These calculated values have been blurred a little, so none is exact

Crystal & Symmetry & Case & Functional & Binding energy (positive if they attract) (Fermi level at mid-gap) [eV] \\
\hline
C & Fd-3m, cubic & (C(i) + C(i)) complex & approximate HSE06 & 7.12 \\